Machine-learning estimates, not calculations

{"compound": "SiC", "space_group": "P63mc", "system": "Ta migration by the interstitial mechanism, 4H, charge +2", "method": "ML-predicted r2SCAN meta-GGA", "migration barrier [eV]": 2.17}